- AlGaSc₄C₂ (P-6m2, #187): ML-r²SCAN ωp 4.07 eV